ML-r2SCAN+rVV10 with HSE06 band edges gives Rh on As's site in Ag3AsSe4 (space group Pmn21) (remark: further charges may be stable) a (+/0) thermodynamic transition level above the valence band edge of 0.3 eV. ML-DD-r2SCANH predicts that Sc3TaO7 (space group C2221) has a predicted energy gap of 5.9 eV. an ML model of a learned potential gives amorphous Si67Mg24Al9 oxide a mass density of 2.4 g/cm^3. ML-r2SCAN meta-GGA predicts that a (1 2 0)-oriented Hg4BeS5 surface (space group I-4) has an ionization potential of 5.9 eV.